Within ML-HSE06, Cr22H16N2O12 (space group P-1) is found to have an estimated Eg of 2.01 eV.
amorphous Ti39Ta35Sr26 oxide was studied in ML-r2SCAN (remark: a learned potential made the glass), where its zero-frequency dielectric constant equals 19.7.
ScGePt6 (space group #11) was studied in ML-r2SCAN, where its plasma energy equals 3.34 eV.
Within ML-r2SCAN, the (0001) surface plane of lithium calcium silicate (space group #152) is found to have a surface formation energy of 1.06 J m-2.